Ca2YNpCd2O10 (C2) by ML-r²SCAN → cohesive energy Ec 5.3 eV per atom
intermetallic Ta6WOs3 (P21/m, No. 11) by ML-r²SCAN → cohesive energy Ec 8.0 eV per atom
intermetallic AuHgIn (R-3m, No. 166) by ML-r²SCAN → cohesive energy Ec 2.3 eV per atom
intermetallic Ti5Rh6Al (Immm, No. 71) by ML-r²SCAN → cohesive energy Ec 5.9 eV per atom
Bi15Ti11N27 (bismuth titanium nitride) (P3m1, No. 156) by ML-r²SCAN+rVV10 → cohesive energy Ec 4.8 eV per atom
intermetallic Sr3IrGa (Pmmn, No. 59) by ML-r²SCAN → cohesive energy Ec 3.4 eV per atom
Ti14H5AsO5S2W (P-1, No. 2) by ML-r²SCAN+rVV10 → cohesive energy Ec 5.6 eV per atom
Ca2PbO4 (calcium lead oxide) (P-1, No. 2) by ML-r²SCAN → cohesive energy Ec 4.9 eV per atom
Cd2BeTe3 (cadmium beryllium telluride) (Imm2, No. 44) by ML-r²SCAN+rVV10 → cohesive energy Ec 2.8 eV per atom
Y4RhIrSe2 (yttrium rhodium iridium selenide) (P2/m, No. 10) by ML-r²SCAN+rVV10 → cohesive energy Ec 6.0 eV per atom
Ba3Sc2O5I2 (P6122) by ML-r²SCAN+rVV10 → cohesive energy Ec 5.9 eV per atom
Ta2Si2N5 (Cmcm) by ML-r²SCAN → cohesive energy Ec 6.6 eV per atom